Predictions of a model fitted to DFT for materials that may not exist.

HfN (100) contact to monolayer SnS | ML-r2SCAN+rVV10 | work of separation without relaxation: 1.9 J m-2
Ca24Si2Ge4As3 [P42/mmc] | ML-r2SCAN meta-GGA | E_f: -0.6 eV atom⁻¹
NaRu8 [C2/m], (001) surface plane | ML-r2SCAN meta-GGA | surface energy γ: 0.4 J m-2
Ni2CoS6 [P-3] | ML-HSE06 hybrid DFT | estimated band-gap energy: 0.0 eV
double perovskite Sr2YSbO6, carbon substituting for antimony | ML-HSE06 hybrid DFT (remark: further charges may be stable) | acceptor ionization energy (−1/0): 1.6 eV
Ti6CuBi2 [P-62m] | ML-HSE06 hybrid DFT | estimated band-gap energy: 0.0 eV
GaPd2Au [Pmma], (012) surface plane | ML-r2SCAN meta-GGA | WF: 4.8 eV
a-Hf0.82Si0.18O0.8N0.8 | ML-r2SCAN+rVV10 (remark: a learned potential made the glass) | Young's modulus: 161 GPa
Mn5Pd11 [I4/mmm] | ML-r2SCAN meta-GGA | E_f: -0.4 eV atom⁻¹
Zr4MoZn3 [P4/mmm] | ML-r2SCAN meta-GGA | plasma frequency ωp: 3.2 eV
amorphous SiO2/HfO2 with an oxide layer of Y, at 3.6×10¹⁴ cations/cm² | ML-r2SCAN meta-GGA (remark: a learned potential made the glass; this method failed a lab check; the HfO2 is largely crystalline) | threshold voltage shift: -0.39 V
Pt(001) on MgTiO3(10−14) (ilmenite structure) | ML-r2SCAN+rVV10 with HSE06 band edges | Ec − EF at the interface: 1.9 eV
Nb10Ga6C [P-31m], (2-1-11) surface plane | ML-r2SCAN meta-GGA | surface energy γ: 2.3 J m-2
Si0.15625Ge0.84375/Si0.84375Ge0.0625Sn0.09375 heterojunction, pseudomorphic on Ge(001) | ML-HSE06+SOC (remark: this method failed a lab check) | valence band lineup (first layer measured from the second layer): 0.3 eV
CaMo(BO3)2 [P1] | ML-r2SCAN+U and HSE06 | ε(0): 10
Os in contact with AlN (0001) | ML-r2SCAN with HSE06 band edges (remark: this method failed a lab check) | Ec − EF at the interface: 3.4 eV